Estimates, from a fitted model

Columns: ML-estimated volume per atom [Å³]; ML-estimated linear coefficient of thermal expansion [10⁻⁶/K]; ML-estimated melting temperature [K]; ML-estimated enthalpy of formation ΔH_f [eV/atom]
C₈H₅Fe₂N₆S₂, 13.48 17.1 602 0.10
CoPdMnP, 12.96 12.9 1310 -0.50
C₂P₀.₆I₀.₄O, 18.79 23.1 635 -0.26
SmLu₅SnS₁₁, 21.8 10.7 1623 -1.98
K3V4O4F15, 14.58 28.3 546 -2.82
Rb3KBe2F8, 16.44 29.9 912 -3.33
ZrAu₃As₇ (R3̄c), 20.2 11.1 1104 -0.25
La(SLi)3, 19.11 18.6 1491 -1.86
Pr₂WO₆, 14.13 6.7 2234 -3.19
InSb₂O₄Cl, 16.35 13.8 1095 -1.57
BaCa₄Ni₂N₄, 19.11 14.8 1460 -0.81
Ba₃GdPS₇, 26.3 15.0 1588 -1.92
Ti0.7V0.3, 16.37 9.1 1564 0.00
Sr₄MoAl₆O₁₆, 15.63 7.3 1952 -3.24
TiGaCu₂ (Fm3̄m), 13.49 14.5 1363 -0.29
As₃Ru, 18.08 8.1 1416 -0.35
Cr₀.₉₇Sc₀.₀₃As, 15.53 12.8 1508 -0.34
Tl₂C₁₂N₁₂, 15.59 25.8 395 0.58
SiH8C4Cl2O2, 12.12 29.1 315 -0.57
Ca₂TaMnS₆, 21.0 12.3 1476 -1.60
AgH9La6BrN2 (P21/c), 15.93 13.2 1328 -0.98
CeRu8AgGe4, 15.23 10.2 1701 -0.30
K₂₀Si₈RuI₄N₂O₂, 32.3 30.7 903 -0.70
Ce₂.₇Gd₀.₃InC₀.₉₃₄N₀.₀₂₅, 26.3 10.0 1511 -0.54